# Machine-learning estimates for real and hypothetical materials (not first-principles results)

Compound, Method, Remark, Gravimetric density [g/cm³]
C7Co16Fe54Zr23 glass, ML-DFT (r2SCAN), a learned potential made the glass, 7.42